{"formula": "1L-GeSe supported on Zr(10-10)", "xc": "ML-r²SCAN+rVV10", "unrelaxed work of separation [J/m²]": 5.2}
{"formula": "1L-α-In2Se3 (tetrahedral In down) supported on ZrTe2", "xc": "ML-r²SCAN+rVV10", "unrelaxed work of separation [J/m²]": 0.3}
{"formula": "1L-WSSe (Se side down) supported on PtTe2", "xc": "ML-r²SCAN+rVV10", "unrelaxed work of separation [J/m²]": 0.3}
{"formula": "1L-GeSe supported on Ti(10-11)", "xc": "ML-r²SCAN+rVV10", "unrelaxed work of separation [J/m²]": 5.0}
{"formula": "1L-MoSe2 supported on RuO2(110)", "xc": "ML-r²SCAN+rVV10", "unrelaxed work of separation [J/m²]": 0.4}
{"formula": "monolayer WS2 on TiS2", "xc": "ML-r²SCAN+rVV10", "unrelaxed work of separation [J/m²]": 0.3}
{"formula": "1L-WSi2N4 supported on TaC(100)", "xc": "ML-r²SCAN+rVV10", "unrelaxed work of separation [J/m²]": 0.4}
{"formula": "1L-BiOBr supported on Td-WTe2", "xc": "ML-r²SCAN+rVV10", "unrelaxed work of separation [J/m²]": 0.2}
{"formula": "1L-BiOBr supported on PdBi2", "xc": "ML-r²SCAN+rVV10", "unrelaxed work of separation [J/m²]": 0.3}
{"formula": "monolayer BiOBr on NbC(100)", "xc": "ML-r²SCAN+rVV10", "unrelaxed work of separation [J/m²]": 0.5}
{"formula": "1L-PdS2 supported on TiN(100)", "xc": "ML-r²SCAN+rVV10", "unrelaxed work of separation [J/m²]": 1.1}
{"formula": "1L-SnSe2 supported on ZrSiSe", "xc": "ML-r²SCAN+rVV10", "unrelaxed work of separation [J/m²]": 0.2}